Estimates, from a fitted model

Columns: ML-estimated band gap [eV]; ML-estimated thermal conductivity [W/(m K)]; ML-estimated Vickers hardness H_V [HV]; ML-estimated optical dielectric constant; ML-estimated bulk modulus [gigapascals]
Al0.8B0.2N 5.9, 12.6, 1984, 4.20, 220
MgCu2GeTe4 1.0, 2.47, 236, 10.5, 50
Sm4Se2.9Te0.1O4 1.9, 2.24, 511, 7.2, 90
K4Mn5Cl9 3.2, 1.45, 77, 3.08, 23
Cu2ZnSn0.4Ge0.6S4 (I-4) 1.8, 3.07, 375, 7.1, 79
Pb0.14Sn0.86S0.92 1.0, 0.68, 77, 14.1, 36
Hg3GdSe4Br 1.8, 0.463, 103, 7.3, 34
AsISe4Pb3 1.2, 0.405, 70, 12.7, 31
LaWO3 0.48, 4.46, 939, 6.2, 170
Al1.2Ga2.8Se3 1.8, 1.75, 226, 7.9, 36
AgBiSnSe3 0.52, 0.375, 90, 17.5, 45
Al0.5In0.5P0.75Sb0.25 1.8, 7.5, 535, 9.1, 71
SmInTe3 0.80, 0.70, 181, 9.9, 36
ordered MgSn0.5Ge0.5P2 2.0, 8.9, 626, 8.1, 67
CsAg2Sb (Fm-3m) 1.0, 0.75, 124, 9.0, 25
Al0.17B0.83N 5.9, 35.5, 3226, 4.08, 250
EuZn2N2 1.5, 7.0, 764, 8.8, 120
LaErS2O 2.7, 1.71, 425, 5.8, 90
Ho3Sm12HfGa3S29 2.3, 0.92, 415, 6.8, 76
Sr3LaAs3 (Pnma) 0.9, 1.17, 299, 9.5, 48
Rb3Ce3Ge5Bi8Se26 0.9, 0.409, 138, 10.5, 31
BaAg2Sr2O4 2.8, 1.16, 408, 4.48, 74
Rb2Te8Ge2Hg3 1.1, 0.372, 102, 8.4, 17
SmSbI2O8 3.6, 1.39, 486, 4.09, 62